Estimates, from a fitted model

For each compound: ML-estimated electron effective mass [m₀]; ML-estimated atomic volume Ω [Å³]; ML-estimated CTE [ppm/K]; ML-estimated Young's modulus [GPa]; ML-estimated Debye θ [K]
Cu0.171Ag0.009HfSe2: 0.60 23.7 9.8 71 212